- Ir2RhTe6 [C2/m], (021)-oriented surface: ML-GGA-PBEsol workfunction 4.94 eV
- Ag(111) contact to 1L-Bi2Te3: ML-r2SCAN+rVV10 with HSE06 band edges (remark: this method failed a lab check) electron barrier height -0.83 eV
- Al2Cr8S18Sc3 [I4/mmm]: ML-r²SCAN bulk elastic modulus 86 GPa
- SnW [P4/nmm]: ML-PBEsol + SOC intrinsic resistivity at 300 K 34.3 micro-ohm cm
- Cu5Sn6Sb15Pb4 [C2/m]: ML-r2SCAN+rVV10 plasma frequency ωp 2.42 eV
- amorphous Hf77N23 at 2.535 g/cm³: ML-r2SCAN+rVV10 (remark: a learned potential made the glass) modulus of elasticity 151 GPa
- As2Fe3Ni2O8 [P-1]: ML-r²SCAN hole eff. mass 17.4 m_e
- crystalline Hf3Nb on top of amorphous Al2O3: ML-r²SCAN (remark: a learned potential made the glass; this method failed a lab check) eWF 3.65 eV
- AsCaO3 [P1], (210)-oriented surface: ML-r²SCAN ionization potential 6.11 eV
- SrMnNbN3 [Cc]: ML-r²SCAN predicted energy band gap 1.55 eV
- amorphous Si0.6Al0.4O0.72N0.72 on GaP: ML-r2SCAN with hybrid band edges (remark: a learned potential made the glass; this method failed a lab check) ΔEc (Si0.6Al0.4O0.72N0.72 relative to GaP) 2.15 eV
- HfRhZnZr [P4mm], (001)-oriented surface: ML-RPBE energy of adsorption of CH3 (GGA-RPBE) 0.34 eV
- BaGa2GeTe5 [Pc]: ML-HSE06+D3 formation energy from the elements -0.68 eV/atom
- film of HoMg(100) on NaF(100): ML-r2SCAN+rVV10 (remark: this method failed a lab check) ideal work of separation (W_sep) 0.47 J m⁻²
- monolayer PtS2 on Pt3Sn(111): ML-r2SCAN+rVV10 rigid work of separation 1.21 J m⁻²
- SrCu(O2)2 [C2]: ML-HSE06, on the structure from r2SCAN ε∞ (HSE06) 4.11
- Ag3Br5Cs2 [P1]: ML-r2SCAN+rVV10 hole eff. mass 1.93 m_e
- a-Si49Te32Se19: ML-r2SCAN+rVV10 (remark: a learned potential made the glass) density ρ 3.77 g cm⁻³
- GaMnO5Sn [Pnnm], Mn/Ga site exchange, charge: 0: ML-r2SCAN+U energy required to interchange two atoms on nearby lattice sites 1.10 eV
- Au7Mg14PdSc2 [I4mm], (001)-oriented surface: ML-r²SCAN workfunction 3.36 eV
- La (lanthanum) [P63/mmc], single silver impurity atom: ML-r²SCAN ΔH_sol (elemental solute reference) -0.03 eV
- P-4m2 InGaP2(112) [zincblende (110)] on P63mc MgTe(11-20): ML-r2SCAN+rVV10 with HSE06 band edges ΔEv (InGaP2 relative to MgTe) 0.57 eV
- ZrN(100) contact to 1L-PtSe2: ML-r2SCAN+rVV10 rigid work of separation 1.64 J m⁻²
- Br6GeRb2 [Fm-3m], (331)-oriented surface, from the bulk band edges: ML-r2SCAN+rVV10 ionization potential 6.59 eV
- Al2GeSe4 [P-3m1]: ML-r²SCAN predicted energy band gap 1.24 eV
- a-Ge18Se45Te37: ML-r2SCAN with HSE06's shift (remark: a learned potential made the glass; this method failed a lab check) predicted Tauc band gap 1.03 eV
- Fe3Mg7Pd2 [C2/m]: ML-r²SCAN formation energy from the elements -0.12 eV/atom
- a-Si0.84Ca0.16O0.534N0.871: ML-r2SCAN with HSE06's shift (remark: a learned potential made the glass; this method failed a lab check) predicted Tauc band gap 4.93 eV
- P212121 Rb2S5(001) on Fm-3m RbH(100): ML-r2SCAN+rVV10 with HSE06 band edges ΔEv (Rb2S5 relative to RbH) -0.57 eV
- amorphous Ag oxynitride with 12% N: ML-r2SCAN+rVV10 (remark: a learned potential made the glass) modulus of elasticity 54 GPa
- LaIr3B2 [P6/mmm]: ML-r²SCAN (remark: without LO-TO splitting) highest-frequency Γ mode without LO–TO splitting 593 cm⁻¹
- Cl10La6Re [P1]: ML-r2SCAN and r2SCAN+rVV10 static dielectric constant κ 11.6